Neural-network predictions for possibly hypothetical materials.

Crystal & Space group & Theory & Interband ε2 (1.5 eV) \\
\hline
VSiP & P4/nmm & ML-r2SCAN & 14.6 \\